ML-r²SCAN+rVV10 predicts that the scheelite-type CaMoO4(112)/Fe(110) interface (remark: this method failed a lab check) has a work of adhesion (lesser of the work of separation and twice the metal surface energy) of 1.23 J m⁻².